orthorhombic Cd₄OS₃ (010) [Pmn2₁], from the bulk band edges
functional: ML-HSE
ionization potential: 6.79 eV

HfS3 [P21/m], P on S's site
functional: ML-DD-RSH-CAM
remark: further charges may be stable
transition level above valence band (0/-1): 1.45 eV